Estimates from a network trained on simulations for real and hypothetical materials (not first-principles results):

## In0.1875Ga0.8125As0.0625P0.9375/ZnSe0.75Te0.25 on GaAs(001)
ML-HSE06 + SOC results
estimated band gap of ZnSe₀.₇₅Te₀.₂₅: 1.92 eV

## InP/ZnCdSe (Zn content 18.75%), (001) orientation, at the in-plane lattice constant of InP
ML-HSE06 + SOC results
estimated band gap of Zn₀.₁₈₇₅Cd₀.₈₁₂₅Se: 1.44 eV

## In0.5Ga0.5As0.9375Sb0.0625/In0.1875Ga0.8125As0.625P0.375 on InP(001)
ML-HSE06 + SOC results
estimated band gap of In₀.₁₈₇₅Ga₀.₈₁₂₅As₀.₆₂₅P₀.₃₇₅: 0.85 eV

## Hg₀.₆₂₅Mg₀.₃₇₅S₀.₈₁₂₅Se₀.₁₈₇₅/In₀.₃₁₂₅Al₀.₆₈₇₅As₀.₀₆₂₅P₀.₉₃₇₅, (110) orientation, at the in-plane lattice constant of AlAs₀.₅P₀.₅
ML-HSE06 + SOC results
estimated band gap of In₀.₃₁₂₅Al₀.₆₈₇₅As₀.₀₆₂₅P₀.₉₃₇₅: 2.08 eV